Compound & Symmetry & Theory & Imaginary dielectric function ε2 (interband only) at 0.5 eV \\
\hline
Y₃Ir₄Cd₇ & #12 & ML-r²SCAN & 77 \\
Dy₁₈Mo₈Ir₃O₇ & #194 & ML-r²SCAN & 45.4 \\
Ba₃Zr₂Ag₄ & #12 & ML-r²SCAN & 52 \\
CuAgAu & P21/m & ML-r²SCAN & 82 \\